{"compound": "La0.5Y0.5Al0.75Sc0.25O3/KNbO3 heterostructure grown on KTa0.5Nb0.5O3(001)", "method": "an ML model of a dielectric-dependent hybrid with spin–orbit coupling", "remark": "this method failed a lab check", "conduction band step from La0.5Y0.5Al0.75Sc0.25O3 to KNbO3 [eV]": -3.57}
{"compound": "KNbO3/Ba0.5Ca0.5Sn0.25Ge0.75O3 heterostructure grown on AgTa0.25Nb0.75O3(001)", "method": "an ML model of a dielectric-dependent hybrid with spin–orbit coupling", "remark": "this method failed a lab check", "conduction band step from KNbO3 to Ba0.5Ca0.5Sn0.25Ge0.75O3 [eV]": -0.26}
{"compound": "PbZrO3/SrHfO3 on Sr0.5Pb0.5Hf0.75Sn0.25O3(001)", "method": "an ML model of a dielectric-dependent hybrid with spin–orbit coupling", "remark": "this method failed a lab check", "conduction band step from PbZrO3 to SrHfO3 [eV]": 1.71}
{"compound": "La0.5Bi0.5InO3/BaHf0.5Sn0.5O3 heterostructure grown on Ba0.5Ca0.5TiO3(001)", "method": "an ML model of a dielectric-dependent hybrid with spin–orbit coupling", "remark": "this method failed a lab check", "conduction band step from La0.5Bi0.5InO3 to BaHf0.5Sn0.5O3 [eV]": 1.49}
{"compound": "SrZrO3/LaAl0.5Sc0.5O3 heterostructure grown on Ca0.5Pb0.5Zr0.5Hf0.5O3(001)", "method": "an ML model of a dielectric-dependent hybrid with spin–orbit coupling", "remark": "this method failed a lab check", "conduction band step from SrZrO3 to LaAl0.5Sc0.5O3 [eV]": 0.80}
{"compound": "NaSbO3/NaTa0.5Sb0.5O3 heterostructure grown on Ba0.5Sr0.5HfO3(001)", "method": "an ML model of a dielectric-dependent hybrid with spin–orbit coupling", "remark": "this method failed a lab check", "conduction band step from NaSbO3 to NaTa0.5Sb0.5O3 [eV]": 1.85}
{"compound": "Ca0.5Pb0.5HfO3/CaSnO3 heterostructure grown on Ba0.5Sr0.5Hf0.25Sn0.75O3(001)", "method": "an ML model of a dielectric-dependent hybrid with spin–orbit coupling", "remark": "this method failed a lab check", "conduction band step from Ca0.5Pb0.5HfO3 to CaSnO3 [eV]": -1.62}
{"compound": "PbHf0.75Sn0.25O3/LaSc0.5Lu0.5O3 heterostructure grown on BaTiO3(001)", "method": "an ML model of a dielectric-dependent hybrid with spin–orbit coupling", "remark": "this method failed a lab check", "conduction band step from PbHf0.75Sn0.25O3 to LaSc0.5Lu0.5O3 [eV]": 2.95}
{"compound": "KTa0.25Sb0.75O3/Na0.5Ag0.5TaO3 heterostructure grown on La0.5Y0.5ScO3(001)", "method": "an ML model of a dielectric-dependent hybrid with spin–orbit coupling", "remark": "this method failed a lab check", "conduction band step from KTa0.25Sb0.75O3 to Na0.5Ag0.5TaO3 [eV]": 1.44}
{"compound": "SrSn0.5Ti0.5O3/LaAl0.25Lu0.75O3 heterostructure grown on KTaO3(001)", "method": "an ML model of a dielectric-dependent hybrid with spin–orbit coupling", "remark": "this method failed a lab check", "conduction band step from SrSn0.5Ti0.5O3 to LaAl0.25Lu0.75O3 [eV]": 2.02}
{"compound": "Ba0.5Ca0.5Zr0.75Ge0.25O3/La0.5Bi0.5ScO3 heterostructure grown on LaGaO3(001)", "method": "an ML model of a dielectric-dependent hybrid with spin–orbit coupling", "remark": "this method failed a lab check", "conduction band step from Ba0.5Ca0.5Zr0.75Ge0.25O3 to La0.5Bi0.5ScO3 [eV]": -0.58}
{"compound": "Ba0.5Sr0.5ZrO3/PbTiO3 heterostructure grown on Ba0.5Pb0.5Sn0.5Ti0.5O3(001)", "method": "an ML model of a dielectric-dependent hybrid with spin–orbit coupling", "remark": "this method failed a lab check", "conduction band step from Ba0.5Sr0.5ZrO3 to PbTiO3 [eV]": -1.69}
{"compound": "PbHfO3/CaSnO3 heterostructure grown on Ba0.5Pb0.5TiO3(001)", "method": "an ML model of a dielectric-dependent hybrid with spin–orbit coupling", "remark": "this method failed a lab check", "conduction band step from PbHfO3 to CaSnO3 [eV]": 0.27}
{"compound": "SrHfO3/LaScO3 heterostructure grown on SrHfO3(001)", "method": "an ML model of a dielectric-dependent hybrid with spin–orbit coupling", "remark": "this method failed a lab check", "conduction band step from SrHfO3 to LaScO3 [eV]": 0.23}
{"compound": "PbSnO3/Ba0.5Sr0.5Hf0.25Ti0.75O3 heterostructure grown on SrHf0.5Sn0.5O3(001)", "method": "an ML model of a dielectric-dependent hybrid with spin–orbit coupling", "remark": "this method failed a lab check", "conduction band step from PbSnO3 to Ba0.5Sr0.5Hf0.25Ti0.75O3 [eV]": -0.01}
{"compound": "SrSnO3/LaAl0.75Lu0.25O3 heterostructure grown on LaInO3(001)", "method": "an ML model of a dielectric-dependent hybrid with spin–orbit coupling", "remark": "this method failed a lab check", "conduction band step from SrSnO3 to LaAl0.75Lu0.25O3 [eV]": 2.63}
{"compound": "BaTiO3/K0.5Ag0.5NbO3 heterostructure grown on CaZr0.75Ti0.25O3(001)", "method": "an ML model of a dielectric-dependent hybrid with spin–orbit coupling", "remark": "this method failed a lab check", "conduction band step from BaTiO3 to K0.5Ag0.5NbO3 [eV]": -0.38}
{"compound": "AgNbO3/PbTi0.25Ge0.75O3 on NaSbO3(001)", "method": "an ML model of a dielectric-dependent hybrid with spin–orbit coupling", "remark": "this method failed a lab check", "conduction band step from AgNbO3 to PbTi0.25Ge0.75O3 [eV]": 0.67}
{"compound": "β-Ga2O3/β-Al0.75In0.5Ga0.75O3 heterostructure grown on β-Al0.25In0.25Ga1.5O3(−201)", "method": "an ML model of a dielectric-dependent hybrid with spin–orbit coupling", "remark": "this method failed a lab check", "conduction band step from β-Ga2O3 to β-Al0.75In0.5Ga0.75O3 [eV]": 0.31}
{"compound": "β-AlIn0.25Ga0.75O3/β-Al0.5In0.25Ga1.25O3 heterostructure grown on β-AlIn0.25Ga0.75O3(001)", "method": "an ML model of a dielectric-dependent hybrid with spin–orbit coupling", "remark": "this method failed a lab check", "conduction band step from β-AlIn0.25Ga0.75O3 to β-Al0.5In0.25Ga1.25O3 [eV]": -0.35}
{"compound": "LaScO3/LaSc0.25Y0.75O3 on La0.5Bi0.5ScO3(001)", "method": "an ML model of a dielectric-dependent hybrid with spin–orbit coupling", "remark": "this method failed a lab check", "conduction band step from LaScO3 to LaSc0.25Y0.75O3 [eV]": 0.52}
{"compound": "Sr0.5Pb0.5Zr0.5Sn0.5O3/KNbO3 on SrTiO3(001)", "method": "an ML model of a dielectric-dependent hybrid with spin–orbit coupling", "remark": "this method failed a lab check", "conduction band step from Sr0.5Pb0.5Zr0.5Sn0.5O3 to KNbO3 [eV]": -2.05}
{"compound": "KNb0.5Sb0.5O3/Ca0.5Pb0.5Sn0.25Ti0.75O3 on KNbO3(001)", "method": "an ML model of a dielectric-dependent hybrid with spin–orbit coupling", "remark": "this method failed a lab check", "conduction band step from KNb0.5Sb0.5O3 to Ca0.5Pb0.5Sn0.25Ti0.75O3 [eV]": -0.56}
{"compound": "KNb0.5Sb0.5O3/NaSbO3 heterostructure grown on NaNbO3(001)", "method": "an ML model of a dielectric-dependent hybrid with spin–orbit coupling", "remark": "this method failed a lab check", "conduction band step from KNb0.5Sb0.5O3 to NaSbO3 [eV]": -1.82}
{"compound": "PbHfO3/PbZr0.75Sn0.25O3 heterostructure grown on LSAT(001)", "method": "an ML model of a dielectric-dependent hybrid with spin–orbit coupling", "remark": "this method failed a lab check", "conduction band step from PbHfO3 to PbZr0.75Sn0.25O3 [eV]": -0.09}
{"compound": "La0.5Bi0.5ScO3/NaTa0.75Nb0.25O3 heterostructure grown on Ba0.5Sr0.5Hf0.25Sn0.75O3(001)", "method": "an ML model of a dielectric-dependent hybrid with spin–orbit coupling", "remark": "this method failed a lab check", "conduction band step from La0.5Bi0.5ScO3 to NaTa0.75Nb0.25O3 [eV]": -0.86}
{"compound": "AgTaO3/Ba0.5Ca0.5Zr0.25Hf0.75O3 on KTa0.25Nb0.75O3(001)", "method": "an ML model of a dielectric-dependent hybrid with spin–orbit coupling", "remark": "this method failed a lab check", "conduction band step from AgTaO3 to Ba0.5Ca0.5Zr0.25Hf0.75O3 [eV]": 1.72}
{"compound": "β-Ga2O3/β-(Al0.125Ga0.875)2O3 heterostructure grown on β-In0.25Ga1.75O3(010)", "method": "an ML model of a dielectric-dependent hybrid with spin–orbit coupling", "remark": "this method failed a lab check", "conduction band step from β-Ga2O3 to β-Al0.25Ga1.75O3 [eV]": 0.22}
{"compound": "β-(Al0.625Ga0.375)2O3/β-(Al0.375Ga0.625)2O3 heterostructure grown on β-Al0.5In0.25Ga1.25O3(010)", "method": "an ML model of a dielectric-dependent hybrid with spin–orbit coupling", "remark": "this method failed a lab check", "conduction band step from β-Al1.25Ga0.75O3 to β-Al0.75Ga1.25O3 [eV]": -0.52}
{"compound": "β-In0.25Ga1.75O3/β-Al0.75In0.5Ga0.75O3 on β-Al1.5In0.5O3(−201)", "method": "an ML model of a dielectric-dependent hybrid with spin–orbit coupling", "remark": "this method failed a lab check", "conduction band step from β-In0.25Ga1.75O3 to β-Al0.75In0.5Ga0.75O3 [eV]": 0.26}
{"compound": "β-Al1.5Ga0.5O3/β-Al0.5In0.25Ga1.25O3 on β-In0.25Al1.75O3(−201)", "method": "an ML model of a dielectric-dependent hybrid with spin–orbit coupling", "remark": "this method failed a lab check", "conduction band step from β-Al1.5Ga0.5O3 to β-Al0.5In0.25Ga1.25O3 [eV]": -1.00}
{"compound": "β-Al0.25In0.5Ga1.25O3/β-Al1.25In0.5Ga0.25O3 heterostructure grown on β-AlGaO3(001)", "method": "an ML model of a dielectric-dependent hybrid with spin–orbit coupling", "remark": "this method failed a lab check", "conduction band step from β-Al0.25In0.5Ga1.25O3 to β-Al1.25In0.5Ga0.25O3 [eV]": 0.66}